Estimates for ideal, clean interfaces

## CuSe₂(010) [Pnnm] on FeRh(110) [Pm-3m]
ML-predicted r2SCAN+rVV10 results
work of separation: 2.53 J m⁻²

## PdHg(101) [P4/mmm] on VN(100) [Fm-3m]
ML-predicted r2SCAN+rVV10 results
work of separation: 1.45 J m⁻²

## HfSiS(001) [P4/nmm] on ZrO₂(100) [P4₂/nmc]
ML-predicted r2SCAN+rVV10 results
remark: this method failed a lab check: work of separation
work of separation: 0.8 J m⁻²

## Y₃Ge₄(001) [Cmcm] on Ti(0001) [P6₃/mmc]
ML-predicted r2SCAN+rVV10 results
work of separation: 3.08 J m⁻²

## Cu(100) [Fm-3m] on TeO₃(01-12) [R-3c]
ML-predicted r2SCAN+rVV10 results
remark: this method failed a lab check: work of separation
work of separation: 3.35 J m⁻²

## Tl(0001)/IrO₂(110) interface
ML-predicted r2SCAN+rVV10 results
remark: this method has passed no lab check, and failed one on pairs that react
work of separation: 1.71 J m⁻²

## W(110) [Im-3m] on BaCu₂Se₂(001) [Pnma]
ML-predicted r2SCAN+rVV10 results
remark: this method failed a lab check: work of separation
work of separation: 2.91 J m⁻²

## ScSb(100) [Fm-3m] on ZrMo₂(100) [Fd-3m]
ML-predicted r2SCAN+rVV10 results
work of separation: 2.34 J m⁻²

## Zn(0001)/MgTiO₃(0001) interface
ML-predicted r2SCAN+rVV10 results
remark: this method failed a lab check: a work of adhesion's change between two substrates
work of separation: 0.71 J m⁻²

## P-6m2 MoC(10-10) on P63/mmc Er(0001)
ML-predicted r2SCAN+rVV10 results
work of separation: 4.65 J m⁻²

## Ta₃AlC₂(0001) [P6₃/mmc] on ZrTe₂(0001) [P-3m1]
ML-predicted r2SCAN+rVV10 results
work of separation: 1.69 J m⁻²

## La(111)/MoO₂(100) interface
ML-predicted r2SCAN+rVV10 results
remark: this method has passed no lab check, and failed one on pairs that react
work of separation: 2.57 J m⁻²

## HoHg(111) [Pm-3m] on RuAl(100) [Pm-3m]
ML-predicted r2SCAN+rVV10 results
work of separation: 4.1 J m⁻²

## Fm-3m ZrN(100) on Pnma LaBO3(101)
ML-predicted r2SCAN+rVV10 results
remark: this method failed a lab check: work of separation
work of separation: 1.18 J m⁻²

## Bi₂Ru₂O₇(111) [Fd-3m] on ScS(100) [Fm-3m]
ML-predicted r2SCAN+rVV10 results
work of separation: 3.17 J m⁻²

## NiSi₂(111) [Fm-3m] on RbTbSe₂(0001) [R-3m]
ML-predicted r2SCAN+rVV10 results
remark: this method failed a lab check: work of separation
work of separation: 0.34 J m⁻²

## HfO₂(111) [Fm-3m] on BaGeF₆(11-20) [R-3m]
ML-predicted r2SCAN+rVV10 results
work of separation: 0.67 J m⁻²

## La₂O₃(0001) [P-3m1] on Pb₃O₄(110) [Pbam]
ML-predicted r2SCAN+rVV10 results
work of separation: 0.58 J m⁻²

## Te(10-10) [P3₁21] on GeO₂(110) [P4₂/mnm]
ML-predicted r2SCAN+rVV10 results
work of separation: 0.36 J m⁻²

## TiO₂(100) [P4₂/mnm] on ZnSnF₆(11-20) [R-3]
ML-predicted r2SCAN+rVV10 results
work of separation: 1.1 J m⁻²

## Rb₂PtS₂(011) [Immm] on Pr₂O₂Te(101) [I4/mmm]
ML-predicted r2SCAN+rVV10 results
work of separation: 0.6 J m⁻²

## AlB₂(0001) [P6/mmm] on Er(0001) [P6₃/mmc]
ML-predicted r2SCAN+rVV10 results
work of separation: 4.39 J m⁻²

## I4/mcm Zr2Si(101) on I41/amd TiO2(112)
ML-predicted r2SCAN+rVV10 results
remark: this method failed a lab check: work of separation
work of separation: 2.22 J m⁻²

## I41/a AgTcO4(112) on Fm-3m MgO(100)
ML-predicted r2SCAN+rVV10 results
work of separation: 0.57 J m⁻²

## CuPd(110)/W₂B(101) interface
ML-predicted r2SCAN+rVV10 results
remark: this method has passed no lab check, and failed one on pairs that react
work of separation: 4.31 J m⁻²

## Fm-3m HfC(100) on P63/mmc NiSb(0001)
ML-predicted r2SCAN+rVV10 results
work of separation: 3.04 J m⁻²

## Fd-3m ZnGa2O4(110) on Imma MgB7(010)
ML-predicted r2SCAN+rVV10 results
work of separation: 3.48 J m⁻²

## NiAl(110)/AlN(11−20) interface
ML-predicted r2SCAN+rVV10 results
remark: this method failed its lab check
work of separation: 1.72 J m⁻²

## La₂Pd₂O₅(100) [P4₂/m] on KMgF₃(100) [Pm-3m]
ML-predicted r2SCAN+rVV10 results
work of separation: 0.68 J m⁻²

## ZrRu(110) [Pm-3m] on Ti₅Se₄(100) [I4/m]
ML-predicted r2SCAN+rVV10 results
work of separation: 1.83 J m⁻²

## BaPbO₃(121) [Imma] on NiO(100) [Fm-3m]
ML-predicted r2SCAN+rVV10 results
work of separation: 1.16 J m⁻²

## ThNi₂(0001) [P6/mmm] on CuAl(001) [C2/m]
ML-predicted r2SCAN+rVV10 results
work of separation: 4.02 J m⁻²